Estimates for ideal, clean interfaces

1. orthorhombic Ru5Si3(100)/tetragonal Hf5Te4(110) interface: surrogate r2SCAN+rVV10 separation work 2.51 J m⁻²
2. cubic Cu(111)/rhombohedral CaGa2As2(10-14) interface: surrogate r2SCAN+rVV10 (remark: this method failed a lab check: work of separation) separation work 1.55 J m⁻²
3. cubic Sc3InN(111)/hexagonal Ru(0001) interface: surrogate r2SCAN+rVV10 separation work 4.32 J m⁻²
4. hexagonal TiB2(0001)/orthorhombic PtF4(100) interface: surrogate r2SCAN+rVV10 (remark: this method failed a lab check: work of separation) separation work 6.88 J m⁻²
5. cubic TiIr3(100)/W(110) [Im-3m] interface: surrogate r2SCAN+rVV10 separation work 6.26 J m⁻²
6. tetragonal Hf2Si(101)/cubic Al(100) interface: surrogate r2SCAN+rVV10 separation work 2.94 J m⁻²
7. cubic TiRe(110)/orthorhombic Ba5Sb4(201) interface: surrogate r2SCAN+rVV10 (remark: this method failed a lab check: work of separation) separation work 2.17 J m⁻²
8. Li3PO4(010)–Ir(111) interface: surrogate r2SCAN+rVV10 (remark: this method failed a lab check: a work of adhesion's change between two substrates) ideal work of separation (W_sep) 0.77 J m⁻²
9. cubic CoAl2O4(100)/tetragonal NdOCl(001) interface: surrogate r2SCAN+rVV10 separation work 1.54 J m⁻²
10. Fm-3m TaC(100) on Im-3m Nb(110): surrogate r2SCAN+rVV10 separation work 3.82 J m⁻²
11. P4/mmm MnIr(110) on Fm-3m YH2(111): surrogate r2SCAN+rVV10 separation work 2.68 J m⁻²
12. cubic ThTe(111)/cubic PrMg2(111) interface: surrogate r2SCAN+rVV10 separation work 1.73 J m⁻²
13. Mo2N(101)–Ca(001) interface: surrogate r2SCAN+rVV10 (remark: this method has passed no lab check, and failed one on pairs that react) ideal work of separation (W_sep) 2.61 J m⁻²
14. hexagonal AuSn(0001)/cubic AlP(111)B interface: surrogate r2SCAN+rVV10 (remark: this method failed a lab check: work of separation) separation work 1.67 J m⁻²
15. cubic PrMg2(111)/orthorhombic TaB(010) interface: surrogate r2SCAN+rVV10 separation work 3.43 J m⁻²
16. Fd-3m LiGa(100) on P42/mnm CoGa3(001): surrogate r2SCAN+rVV10 separation work 2.41 J m⁻²
17. hexagonal Ru(0001)/orthorhombic BaZnOS(010) interface: surrogate r2SCAN+rVV10 (remark: this method failed a lab check: work of separation) separation work 1.61 J m⁻²
18. SiO2(100) [I-42d]/cubic NiO(100) interface: surrogate r2SCAN+rVV10 separation work 1.44 J m⁻²
19. I4/mcm W2B(101) on P63mc MoN(10-11): surrogate r2SCAN+rVV10 separation work 5.25 J m⁻²
20. tetragonal Ni2B(110)/cubic HoRh(110) interface: surrogate r2SCAN+rVV10 separation work 3.59 J m⁻²
21. hexagonal Cr2AlC(0001)/tetragonal Sn(101) interface: surrogate r2SCAN+rVV10 separation work 3.25 J m⁻²
22. orthorhombic NiB(010)/hexagonal YbSi2(10-11) interface: surrogate r2SCAN+rVV10 separation work 2.1 J m⁻²
23. tetragonal SrGa4(112)/cubic PbS(110) interface: surrogate r2SCAN+rVV10 (remark: this method failed a lab check: work of separation) separation work 0.94 J m⁻²
24. orthorhombic Pd3Te2(110)/tetragonal NbAs(103) interface: surrogate r2SCAN+rVV10 separation work 1.77 J m⁻²
25. tetragonal Sr2TiO4(001)/tetragonal BaTe3(001) interface: surrogate r2SCAN+rVV10 separation work 0.35 J m⁻²
26. hexagonal WC(10-11)/monoclinic HgCdO2(11-1) interface: surrogate r2SCAN+rVV10 (remark: this method failed a lab check: work of separation) separation work 2.92 J m⁻²
27. cubic ZrRh3(100)/tetragonal CoPt(100) interface: surrogate r2SCAN+rVV10 separation work 4.68 J m⁻²
28. cubic HfW2(111)/cubic MgAg(110) interface: surrogate r2SCAN+rVV10 separation work 3.37 J m⁻²
29. orthorhombic BiF3(010)/rhombohedral KLaTe2(01-12) interface: surrogate r2SCAN+rVV10 separation work 0.87 J m⁻²
30. P2/c MgWO4(010) on R-3m MgCN2(01-12): surrogate r2SCAN+rVV10 separation work 0.98 J m⁻²
31. cubic ScAl3(110)/tetragonal Nb5Si3(110) interface: surrogate r2SCAN+rVV10 separation work 3.24 J m⁻²
32. cubic ScAl3(110)/cubic Na(110) interface: surrogate r2SCAN+rVV10 separation work 0.98 J m⁻²